Crystal, Space group, System, Theory, Remark, mid-gap defect formation energy in the most favourable chemical-potential limit [eV]
indium monophosphide, F-43m, magnesium on the indium site, "an ML model of the study of a defect (r²SCAN, against HSE06's band edges)", further charges may be stable, 0.5